Compound; Space group; Method; Remark; Result
TlY3(BO3)4; P-42m; ML-r²SCAN+rVV10, averaged at 300 K; -; ⟨m_h*⟩ 4.7 m_e
K3Bi2SbF12; Pna2_1; ML-r2SCAN; without LO-TO splitting; ω_max(Γ) 515 cm⁻¹